La3AlSe6 [Cmc21] was studied in ML-r2SCAN+D4, where its predicted band gap equals 2.28 eV.
Within ML-r2SCAN+rVV10, antimonene monolayer in contact with Re(10$\bar{1}$0) is found to have a unrelaxed work of separation of 3.23 J/m².